Predictions of a model fitted to DFT (not calculations).

ML-HSE06 with spin–orbit coupling run on InxAl1−xAs (x = 0.75)/Zn0.75Mg0.25S0.125Te0.875 heterojunction on ZnTe(001) (remark: this method failed a lab check) finished: ΔEv (first layer relative to the second layer) = 0.24 eV